Surrogate-model predictions for known or invented materials (not simulated directly).

Ga$_{5}$ZnSc$_{6}$ [Cmmm] | ML-r²SCAN | formation energy: -0.61 eV/atom
Ga$_{8}$ZnY$_{6}$ [R$\bar{3}$] | ML-r²SCAN | formation energy: -0.63 eV/atom
GaZn$_{2}$Ba$_{2}$ [C2/m] | ML-r²SCAN | formation energy: -0.29 eV/atom
V$_{6}$TiO$_{12}$ [P$\bar{3}$m1] | ML-r2SCAN+U | formation energy: -2.60 eV/atom